# Machine-learning estimates for known or invented materials (not calculations)

BaSO4(100)/In(101) interface by ML-r2SCAN+rVV10 (remark: this method failed a lab check) => ideal work of separation 0.3 J m⁻²
Zr-terminated CaZrO3(010)/Re(0001) interface by ML-r2SCAN+rVV10 (remark: this method failed a lab check) => ideal work of separation 1.7 J m⁻²
Pt2Si(101)/Mo(110) interface by ML-r2SCAN+rVV10 (remark: this method failed a lab check) => ideal work of separation 3.8 J m⁻²
CuZn(110) on Mo-ended Mo3Si(001) (A15 structure) by ML-r2SCAN+rVV10 (remark: this method failed a lab check) => ideal work of separation 3.2 J m⁻²
B-terminated ZrB2(0001)/Pt(111) interface by ML-r2SCAN+rVV10 (remark: this method failed a lab check) => ideal work of separation 4.7 J m⁻²
SnO(001)/Au(111) interface by ML-r2SCAN+rVV10 (remark: this method failed a lab check) => ideal work of separation 1.1 J m⁻²
K(110) on N-ended Ti3AlN(001) (antiperovskite structure) by ML-r2SCAN+rVV10 (remark: this method failed a lab check) => ideal work of separation 0.8 J m⁻²
WB(112)/Re(0001) interface by ML-r2SCAN+rVV10 (remark: this method failed a lab check) => ideal work of separation 5.1 J m⁻²